Rough figures, taken from calculations and perturbed at random.

Next is vacancy-assisted diffusion of substitutional Fe on Al sites in θ-Al2O3 (triply negative, unpaired electrons: 5), where approximate HSE06 puts the E_mig along [0 1 0] at about 1.89 eV.
In approximate HSE06, the E_m (3D) associated with diffusion of interstitial W in garnet Y3Al5O12 (doubly positive, unpaired electrons: 2) is 1.74 eV.
Next is diffusion of interstitial Ca in cuprite Cu2O (doubly positive), where approximate HSE06 puts the E_m (3D) at 0.0 eV.
Using approximate r²SCAN, we find that the E_m (3D) for diffusion of interstitial In in tetragonal SrTiO3 (triply positive) is about 0.73 eV.
Approximate HSE06 predicts the migration barrier in the (0 0 1) plane for Ti migration by the interstitial mechanism in BeO (P63mc, wurtzite, charge +2, unpaired electrons: 2) to be about 1.12 eV.
If you need the E_m (3D) for diffusion of interstitial Ru in rutile SnO2 (doubly positive) (remark: At the highest saddle the closed shell isn't the lowest electronic state; If the spin changes on the way, to 2 unpaired electrons, the barrier in r2SCAN could be as low as 1.88 eV), approximate HSE06 gives about 2.07 eV.
Modelling diffusion of interstitial Zr in β-Ga2O3 (net charge +4) (remark: In r2SCAN a form with the displaced host atom further from the guest, or the host further rearranged, lies up to 0.2 eV below the lowest compact form) with approximate HSE06, one finds that the E_mig along [0 1 0] is 1.2 eV.
In the approximate HSE06 description of diffusion of interstitial Co in orthorhombic YF3 (net charge 0, unpaired electrons: 1), the E_mig along [0 1 0] is about 0.35 eV.
Note on vacancy-assisted diffusion of substitutional B on C sites in diamond-cubic C (doubly negative, unpaired electrons: 1): E_m (3D) with approximate HSE06 is about 3.21 eV.
The E_m (3D) that approximate HSE06 assigns to Na migration by the interstitial mechanism in InP (F-43m, zinc-blende, charge +1) is 0.88 eV.
When Mo migration by the interstitial mechanism in SiC (P63mc, 4H, charge 0) (remark: The lowest form's or the saddle's largest moves, in the smaller cell and then in HSE06, add up to over 0.8 Å, so HSE06's value is less sure; If the spin changes on the way, to 2 unpaired electrons, the barrier in r2SCAN could be as low as 3.34 eV) is treated with approximate HSE06, the migration barrier in the (0 0 1) plane is 4.1 eV.
Question: For diffusion of interstitial Zn in 4H-SiC (doubly positive), what is the migration barrier in the (0 0 1) plane in approximate r²SCAN? Answer: about 1.20 eV.
At the approximate HSE06 level, the migration barrier in the (0 0 1) plane for diffusion of interstitial Cu in ordered zinc-blende In0.5Ga0.5As (singly positive) (remark: The lowest form's or the saddle's largest moves, in the smaller cell and then in HSE06, add up to over 0.8 Å, so HSE06's value is less sure) is 0.40 eV.
The approximate HSE06 functional places the E_mig along [0 0 1] for diffusion of interstitial P in zircon-type ZrSiO4 (net charge +5) (remark: r2SCAN's barrier changed by -0.30 eV from the smaller supercell to the larger, so it may not be converged in the cell's size; In r2SCAN a form with the displaced host atom further from the guest, or the host further rearranged, lies up to 0.6 eV below the lowest compact form) at about 1.7 eV.
Within approximate HSE06, the E_m (3D) for diffusion of interstitial Br in rutile TiO2 (singly positive) comes to 1.0 eV.
Method: approximate r²SCAN; property: E_m (3D); structure: vacancy-assisted diffusion of substitutional P on N sites in rock-salt TiN; value: about 3.80 eV.
For diffusion of interstitial Pd in α-quartz GeO2 (net charge 0), the approximate r²SCAN E_mig along [0 0 1] is about 0.80 eV.
